Machine-learning estimates, not calculations

TaNi3(100) (Pmmn)/Ta2N(0001) (P-31m)
functional: surrogate r²SCAN+rVV10
work of separation: 5.4 J/m²

W5Si3(110) (I4/mcm)/Li(110) (Im-3m)
functional: surrogate r²SCAN+rVV10
work of separation: 2.38 J/m²

ScNbO4(110) (P2/c)/Bi12SiO20(110) (I23)
functional: surrogate r²SCAN+rVV10
work of separation: 1.1 J/m²

TaNi3(001) (Pmmn)/ScNi2(110) (Fd-3m)
functional: surrogate r²SCAN+rVV10
work of separation: 4.37 J/m²

NiSb(0001) (P63/mmc)/NiB(111) (Cmcm)
functional: surrogate r²SCAN+rVV10
work of separation: 3.31 J/m²

P-62m Pt2Ge(10-10) on I4/mmm In(101)
functional: surrogate r²SCAN+rVV10
work of separation: 2.31 J/m²

fluorite-type NiSi2(111) with an Au(111) overlayer
functional: surrogate r²SCAN+rVV10
remark: this method has passed no lab check, and failed one on pairs that react
work of separation: 2.3 J/m²

P-3m1 Er2O2Se(0001) on R-3m KLaO2(0001)
functional: surrogate r²SCAN+rVV10
work of separation: 0.32 J/m²

I4/m Ti4O5(100) on Fm-3m Co2MnSn(100)
functional: surrogate r²SCAN+rVV10
work of separation: 3.61 J/m²

CsBr(110) (Pm-3m)/Cu2HgSiTe4(110) (I-42m)
functional: surrogate r²SCAN+rVV10
work of separation: 0.4 J/m²

WSi2(110) (I4/mmm)/ScB12(111) (Fm-3m)
functional: surrogate r²SCAN+rVV10
work of separation: 4.35 J/m²

Pb(111) (Fm-3m)/PtTe2(0001) (P-3m1)
functional: surrogate r²SCAN+rVV10
work of separation: 0.68 J/m²

TaSe3(10-1) (P21/m)/LuPO4(100) (I41/amd)
functional: surrogate r²SCAN+rVV10
remark: this method failed a lab check: work of separation
work of separation: 0.26 J/m²

Ni(111) (Fm-3m)/Ca2Ge(001) (Pnma)
functional: surrogate r²SCAN+rVV10
remark: this method failed a lab check: work of separation
work of separation: 2.19 J/m²

TiN(100) (Fm-3m)/RuSe2(100) (Pa-3)
functional: surrogate r²SCAN+rVV10
remark: this method failed a lab check: work of separation
work of separation: 1.29 J/m²

Fe3Si(100) (Fm-3m)/RbGeI3(100) (Pm-3m)
functional: surrogate r²SCAN+rVV10
remark: this method failed a lab check: work of separation
work of separation: 1.28 J/m²

MoB2(10-11) (R-3m)/WB(001) (I41/amd)
functional: surrogate r²SCAN+rVV10
work of separation: 4.62 J/m²

Co2AlSi2(11-20) (P-3m1)/AlF3(10-14) (R-3c)
functional: surrogate r²SCAN+rVV10
remark: this method failed a lab check: work of separation
work of separation: 0.53 J/m²

Fm-3m AcH2(111) on P3121 BiPO4(0001)
functional: surrogate r²SCAN+rVV10
remark: this method failed a lab check: work of separation
work of separation: 1.81 J/m²

YAlO3(100) (Pnma)/BN(110) (F-43m)
functional: surrogate r²SCAN+rVV10
work of separation: 1.98 J/m²

La-terminated X1 oxyorthosilicate-type La2SiO5(010) with a Ca(111) overlayer
functional: surrogate r²SCAN+rVV10
remark: this method failed a lab check: a work of adhesion's change between two substrates
work of separation: 0.91 J/m²

V3Si(100) (Pm-3n)/LaSb(100) (Fm-3m)
functional: surrogate r²SCAN+rVV10
work of separation: 2.55 J/m²

Bi(01-12) (R-3m)/Ni3C(01-12) (R-3c)
functional: surrogate r²SCAN+rVV10
work of separation: 2.49 J/m²

FeGa3(001) (P42/mnm)/RbN3(001) (I4/mcm)
functional: surrogate r²SCAN+rVV10
work of separation: 0.54 J/m²